Estimated by a model fitted to DFT

| Crystal | Space group | Case | Theory | Remark | Result |
|---|---|---|---|---|---|
| monoclinic HfO2 | P21/c | 1NN complex of the As-on-Hf substitution with substitutional Te on the O site | surrogate HSE06 | - | E_B (neutral) 1.49 eV |
| 4H-SiC | - | H in an interstitial position paired with vanadium in an interstitial position | ML-estimated hybrid DFT (HSE06) | shallow levels aren't counted | transition level below conduction band (+2/+1) 2.12 eV |